Provenance: each value below was estimated by a machine-learned model emulating the named method, and none was calculated or measured. Some random noise has been added.

Modelling a film of Nb(110) on TiO2-terminated BaTiO3(001) (cubic perovskite structure) with 4.2e14 sulfur atoms per square centimetre at the interface (remark: not checked against measurements) with ML-predicted r²SCAN, one finds that the relaxed separation energy per unit area is 0.4 J m-2.
As for boron on the Si sublattice at an interface site in the Mo/Si(110) stack (remark: an idealized interface), the segregation energy (energy change on moving the dopant from inside the semiconductor to its most stable interface site) with ML-predicted r²SCAN comes out at -0.8 eV.
The relaxed adhesion energy (work per area to split the interface, minimized over which surface keeps the impurity) obtained with ML-predicted r²SCAN+rVV10 for Ta(110) on HfO2(101) (tetragonal zirconia structure) with 13.4 hydrogen atoms per square nanometre trapped beneath the film (remark: this method failed a lab check: a work of adhesion's change between two substrates) is 0.8 J m-2.
Within ML-predicted HSE, the pair binding energy for neutral defects (positive means attraction) for a F–B defect pair (F_i–B_i) in 4H-SiC comes to 3.7 eV.
When a Co_B-Mn_i pair in cubic boron arsenide (#216) is treated with ML-predicted HSE, the pair binding energy (positive means attraction) for neutral pair from neutral constituents is about 1.8 eV.
Within the ML-predicted r²SCAN approximation, the segregation energy per dopant atom for Zr5Ge3 (Mn5Si3 type) on SiGe(001) with a single hydrogen interstitial at the interface (remark: an idealized interface) takes the value -1.94 eV.
The ML-predicted HSE number for the sequential binding energy (energy with which the preformed neutral cluster holds one further neutral interstitial) of the defect in Si made by adding interstitial oxygen to the vacancy-centred SbV cluster is 2.38 eV.
The short answer is that the ML-predicted HSE binding energy E_b for neutral pair from neutral constituents (energy cost of separating the pair) for B on Ge's site next to Na on Ge's site in diamond-cubic Ge (Fd-3m) is 0.77 eV.
Modelling a single tin atom replacing Si at the plane of contact between a-Zr0.6Tm0.4O1.54N0.17 and Si(001) (remark: an idealized interface; a learned potential made the glass) with ML-predicted r²SCAN, one finds that the segregation energy (negative when the best interface site is more stable than a site inside the semiconductor) is -0.2 eV.
ML-predicted r²SCAN predicts the interfacial dopant segregation energy for the ZrC/Si(111) heterointerface hosting interstitial ruthenium (remark: an idealized interface) to be -2.1 eV.
Entry for carbon at a site normally held by Si at the plane of contact between Ta2C (relaxed from COD 8101059) and Si(001) (remark: an idealized interface): ML-predicted r²SCAN bulk-to-interface transfer energy (dopant energy at the best interface site minus that in the semiconductor) = -0.9 eV.
Using ML-predicted HSE, we find that the binding energy Eb for neutral defects (energy released on pairing) for a nearest-neighbor S_As–Pd_i pair in zinc-blende boron arsenide is about 1.66 eV.
For As on Al's site next to interstitial Fe in α-Al2O3 (R-3c), the ML-predicted HSE pair binding energy for neutral pair from neutral constituents (positive = bound) is 1.3 eV.
Method: ML-predicted HSE; property: pairing energy (positive = bound) for neutral pair from neutral constituents; structure: the Al-Cr pair (Al_i–Cr_N) in sinoite (Si2N2O); value: 3.7 eV.
